Output of a DFT surrogate for known or invented materials

Compound  Space group  System  Method  Result
Sr2HoSbO6  P21/c, #14  at 300 K  ML-DFT (r2SCAN)  lattice thermal conductivity κL 3.53 W/(m K)
Sc3CuPd2  P4/mmm, #123  -  ML-DFT (r2SCAN)  σ_abs/V for a small spherical nanoparticle in water at λ = 400–700 nm 30.6 μm²/μm³
Ti4SbRu5  P4/mmm, #123  -  ML-DFT (r2SCAN)  bulk modulus −V(∂P/∂V) 227 GPa
CsRbAuSb  P-3c1, #165  -  ML-r²SCAN+rVV10  mh* along c 1.04 mₑ